Rough figures, taken from calculations and perturbed at random

When a complex of an aluminum atom occupying an yttrium site and germanium substituting for yttrium in bixbyite Y2O3 is calculated with approximate HSE06, the (+1/-1) level measured from the valence band maximum is 3.7 eV.
We ran approximate HSE06 on interstitial H beside a missing Ge atom in diamond-cubic Ge [Fd-3m] and found that its 0/-1 thermodynamic level (from VBM) is 0.42 eV.
We ran approximate HSE06 on interstitial H immediately neighbouring the Re-on-W substitution in 2H-WS2 and found that its ε(+2/0) above the valence band maximum is 0.2 eV.
When Ga on Hf's site next to Sc on Hf's site in HfZrO4 [Pc] (an ordered alloy) is calculated with approximate HSE06 (remark: the host may rearrange around Ga_Hf–Sc_Hf(+1); a lower state of Ga_Hf–Sc_Hf(+1) may be missing; the host may rearrange around Ga_Hf–Sc_Hf(0)), the ε(+1/0) − E_V is 0.8 eV.
We ran approximate HSE06 on a Ti_Ga substitution beside sulfur on the oxygen site in β-Ga2O3 (remark: S_O–Ti_Ga(+5) may not be converged) and found that its +5/+3 level, VBM-referenced is 1.29 eV.
We ran approximate HSE06 on the N_C-S_C pair in C [Fd-3m] (remark: N_C–S_C(-1) has rearranged away from the named sites) and found that its transition level above valence band (+1/-1) is 4.33 eV.
When Nb substituting for Zr directly beside the La_Zr substitutional defect in monoclinic ZrO2 is calculated with approximate HSE06, the position of the -1/-2 level above the VBM is 5.13 eV.
We ran approximate HSE06 on a complex of a B atom occupying an Al site and a missing Al atom in w-AlN (remark: B_Al–v_Al can rearrange into a lower defect) and found that its thermodynamic 0/-1 level above the valence band is 2.1 eV.
When a vacancy on the O sublattice and Mg occupying one Si site side by side in α-quartz SiO2 is calculated with approximate HSE06, the +1/0 level relative to the VBM is 1.38 eV.
When a vacancy on the N site beside Be at a B site in cubic BN is calculated with approximate HSE06, the transition level above valence band (0/-1) is 5.32 eV.
We ran approximate HSE06 on the 1NN complex of the P-on-Si substitution with Sb on the Si sublattice in SiGe, ordered as zinc blende (the real alloy is random) (remark: at or just beyond a band edge in HSE06) and found that its E(+1/0) − E_VBM is 0.79 eV.
When carbon in place of one arsenic atom beside a carbon atom occupying an arsenic site in zinc-blende AlAs is calculated with approximate HSE06 (remark: at or just beyond a band edge in HSE06), the E(-1/-2) − E_VBM is -0.14 eV.
We ran approximate HSE06 on the nearest-neighbour configuration of the Zr-on-Hf substitution and the Zr-on-Hf substitution in polar orthorhombic HfO2 and found that its transition level for 0/-1 relative to the VBM is 6.04 eV.
When substitutional P on the Si site next to Y at a site normally held by Hf in hafnon, HfSiO4 is calculated with approximate HSE06, the +1/0 thermodynamic level (from VBM) is 0.66 eV.
When substitutional Zn on the Si site as a nearest neighbour of one B atom in place of a host Si atom in c-Si is calculated with approximate HSE06, the transition level for -1/-2 relative to the VBM is 1.32 eV.
We ran approximate HSE06 on tellurium substituting for arsenic beside selenium on the arsenic site in zinc-blende GaAs (remark: the host may rearrange around Se_As–Te_As(0); at or just beyond a band edge in HSE06) and found that its E(+2/0) − E_VBM is 1.38 eV.